Surrogate-model predictions for real and hypothetical materials (not first-principles results)

| Compound | Functional | Remark | DC dielectric constant |
|---|---|---|---|
| amorphous Zn40Ga30Ge30 oxide | ML-DFT (r2SCAN) | a learned potential made the glass | 10.9 |
| amorphous Si47Bi35Co18 oxide | ML-DFT (r2SCAN) | a learned potential made the glass | 11.6 |
| amorphous Si47B37Mg16 oxynitride with 50% N | ML-DFT (r2SCAN) | a learned potential made the glass | 6.48 |
| amorphous Nb53Te47 oxide | ML-DFT (r2SCAN) | a learned potential made the glass | 26.1 |
| amorphous Zn0.59Ba0.41O | ML-DFT (r2SCAN) | a learned potential made the glass | 14.4 |
| amorphous Si0.5Zr0.26Al0.24O1.88 | ML-DFT (r2SCAN) | a learned potential made the glass | 7.8 |
| amorphous Ta64Ga24Hf12 oxide | ML-DFT (r2SCAN) | a learned potential made the glass | 15.8 |
| amorphous Si0.48Mg0.42La0.07K0.03O1.5 | ML-DFT (r2SCAN) | a learned potential made the glass | 8.0 |
| amorphous Zr0.57W0.43O2.43 | ML-DFT (r2SCAN) | a learned potential made the glass | 15.8 |
| amorphous Nb0.61Ti0.25Zr0.14O2.3 | ML-DFT (r2SCAN) | a learned potential made the glass | 25.4 |
| amorphous Al0.66Y0.34O1.5 | ML-DFT (r2SCAN) | a learned potential made the glass | 11.9 |
| amorphous titanium lanthanum yttrium oxynitride (La/(Ti+La+Y) = 0.3, Y/(Ti+La+Y) = 0.3, N/(N+O) = 0.5) | ML-DFT (r2SCAN) | a learned potential made the glass | 25.8 |
| amorphous Ge0.9Hf0.1O2 | ML-DFT (r2SCAN) | a learned potential made the glass | 6.59 |
| amorphous Hf63Ti33Lu4 oxide | ML-DFT (r2SCAN) | a learned potential made the glass | 21.7 |
| amorphous Sn52Hf48 oxide | ML-DFT (r2SCAN) | a learned potential made the glass | 16.3 |
| amorphous Mo72Bi14Ta8Al6 oxide | ML-DFT (r2SCAN) | a learned potential made the glass | 14.0 |
| amorphous Ca51Si49 oxynitride with 35% N | ML-DFT (r2SCAN) | a learned potential made the glass | 11.1 |
| amorphous Zn0.74Zr0.26O1.26 | ML-DFT (r2SCAN) | a learned potential made the glass | 16.5 |
| amorphous Ge35Se59Si6 | ML-DFT (r2SCAN) | a learned potential made the glass | 11.1 |
| amorphous C46B33N21 at 2.965 g/cm³ | ML-DFT (r2SCAN) | a learned potential made the glass | 11.1 |
| amorphous Al0.96Si0.04O1.52 | ML-DFT (r2SCAN) | a learned potential made the glass | 8.4 |
| amorphous B0.79P0.11Si0.1O1.66 | ML-DFT (r2SCAN) | a learned potential made the glass | 3.73 |
| amorphous Ti0.63Al0.37O1.81 | ML-DFT (r2SCAN) | a learned potential made the glass | 20.6 |
| amorphous silicon aluminum calcium oxynitride (Al/(Si+Al+Ca) = 0.39, Ca/(Si+Al+Ca) = 0.13, N/(N+O) = 0.42) | ML-DFT (r2SCAN) | a learned potential made the glass | 8.8 |
| amorphous silicon boron oxynitride (B/(Si+B) = 0.26, N/(N+O) = 0.34) | ML-DFT (r2SCAN) | a learned potential made the glass | 4.83 |
| amorphous Ge0.9Al0.1O1.95 | ML-DFT (r2SCAN) | a learned potential made the glass | 5.83 |
| amorphous Si0.53Te0.47O2 | ML-DFT (r2SCAN) | a learned potential made the glass | 9.7 |
| amorphous La0.58Nb0.34Al0.08O1.84 | ML-DFT (r2SCAN) | a learned potential made the glass | 22.5 |
| amorphous Hf0.56Ta0.23Ge0.15Zr0.06O2.12 | ML-DFT (r2SCAN) | a learned potential made the glass | 17.0 |
| amorphous Ta0.51Mg0.42W0.07O1.9 | ML-DFT (r2SCAN) | a learned potential made the glass | 15.1 |
| amorphous Ge0.81Sn0.19O2 | ML-DFT (r2SCAN) | a learned potential made the glass | 7.17 |
| amorphous Li0.41Ta0.38Si0.17Zr0.04O1.57 | ML-DFT (r2SCAN) | a learned potential made the glass | 12.8 |